Learned estimates of DFT results for possibly hypothetical materials (not first-principles results)

With ML-RPBE, we obtain for the (001) surface of Zn4Fe4Cu2BPt3 [P-4m2] an O adsorption energy (RPBE) of 0.38 eV.